Estimated by a model fitted to DFT

{"formula": "GaAs", "sg": "F-43m", "case": "O migration by the vacancy mechanism, zinc-blende, on As's site, paired with a vacancy of As, charge -2", "xc": "ML-hybrid DFT (HSE06)", "migration barrier [eV]": 2.71}
{"formula": "zinc-blende AlAs", "sg": "F-43m", "case": "Li on Al's site next to Te on As's site", "xc": "ML-hybrid DFT (HSE06)", "E_bind for neutral pair from neutral constituents (positive means attraction) [eV]": 2.61}
{"formula": "tetragonal stannous oxide", "case": "phosphorus–fluorine complex (P_Sn–Fᵢ)", "xc": "ML-hybrid DFT (HSE06)", "E_bind for P_Sn⁺ + Fᵢ⁰ ⇌ (P_Sn-Fᵢ)⁺ (positive means attraction) [eV]": 0.53}
{"formula": "4H-carborundum", "case": "phosphorus–vacancy complex (P_C–V_C)", "xc": "estimated hybrid DFT (HSE06)", "E_bind for P_C⁺ + V_C²⁻ ⇌ (P_C-V_C)⁻ (positive means attraction) [eV]": 1.9}
{"formula": "zinc-blende boron nitride", "case": "oxygen substitutional on nitrogen paired with a vanadium interstitial", "xc": "ML-estimated hybrid DFT (HSE06)", "remark": "shallow levels aren't counted", "(+/0) charge transition level below the CBM [eV]": 1.91}
{"formula": "alpha-quartz silicon dioxide", "case": "yttrium–vacancy complex (Y_Si–V_O)", "xc": "ML-estimated hybrid DFT (HSE06)", "remark": "shallow levels aren't counted", "(2+/+) charge transition level below the CBM [eV]": 7.74}
{"formula": "rock-salt magnesia", "sg": "Fm3̄m", "case": "platinum interstitial migration, singly positive", "xc": "ML-predicted hybrid DFT (HSE06)", "migration barrier [eV]": 0.69}
{"formula": "ordered Hf₀.₅Zr₀.₅O₂", "sg": "Pc", "case": "phosphorus–titanium complex (P_O–Ti_Zr), an ordered alloy", "xc": "surrogate hybrid DFT (HSE06)", "E_bind for neutral pair from neutral constituents (positive means attraction) [eV]": 0.73}
{"formula": "bixbyite yttrium(III) oxide", "sg": "Ia3̄", "case": "bismuth interstitial migration, singly negative", "xc": "surrogate DFT (r2SCAN)", "migration barrier [eV]": 1.24}
{"formula": "wurtzite zinc(II) oxide", "sg": "P6₃mc", "case": "aluminum–copper complex (Al_Zn–Cuᵢ)", "xc": "ML-hybrid DFT (HSE06)", "E_bind for Al_Zn⁺ + Cuᵢ⁺ ⇌ (Al_Zn-Cuᵢ)²⁺ (positive means attraction) [eV]": -0.55}
{"formula": "monoclinic zirconium oxide", "case": "chlorine–iron complex (Cl_O–Fe_Zr)", "xc": "surrogate hybrid DFT (HSE06)", "remark": "shallow levels aren't counted", "(2+/+) charge transition level above the VBM [eV]": 0.69}
{"formula": "theta-Al2O3", "sg": "C2/m", "case": "Sr on Al's site next to interstitial K", "xc": "ML-hybrid DFT (HSE06)", "remark": "shallow levels aren't counted", "(+/0) charge transition level below the CBM [eV]": 5.78}